Surrogate-model predictions

{"formula": "film of LaYO₃(100) on LiAlGe(110)", "xc": "ML-predicted r²SCAN+rVV10", "W_sep [J/m2]": 1.72}
{"formula": "film of RbLuSe₂(101̄1) on TlBiS₂(011̄2)", "xc": "ML-predicted r²SCAN+rVV10", "W_sep [J/m2]": 0.45}
{"formula": "Ti-terminated Ti₃AlC₂(0001) (312 MAX structure) with a Na(110) overlayer", "xc": "ML-predicted r²SCAN+rVV10", "remark": "this method has passed no lab check, and failed one on pairs that react", "W_sep [J/m2]": 1.31}
{"formula": "film of CuS₂(100) on CoB(210)", "xc": "ML-predicted r²SCAN+rVV10", "W_sep [J/m2]": 1.54}